Estimates for ideal, clean interfaces

gold (001) on a tungsten trioxide (−101) (monoclinic tungsten trioxide type) substrate by ML-estimated r²SCAN+rVV10 (remark: this method failed a lab check: a work of adhesion's change between two substrates) => work of separation 0.48 J/m²
nickel (110) [Fm-3m]/LaRh (001) [Cmcm] by ML-estimated r²SCAN+rVV10 => work of separation 3.26 J/m²
Pt3Sn(111) on Nb2C(01−11) (anti-CdI2 structure) by ML-estimated r²SCAN+rVV10 (remark: this method has passed no lab check, and failed one on pairs that react) => work of separation 3.46 J/m²
copper germanium telluride (101) [Imm2]/indium nitride (0001)A [P6_3mc] by ML-estimated r²SCAN+rVV10 (remark: this method failed a lab check: work of separation) => work of separation 2.32 J/m²